Output of a DFT surrogate for known or invented materials (not calculations):

We ran ML-r2SCAN+U on CaLaMnTaO₆ (P2₁) and found that its hole mass is 9 m_e.
When amorphous Ti58La42 oxide is calculated with ML-r²SCAN (remark: a learned potential made the glass), the static dielectric constant is 26.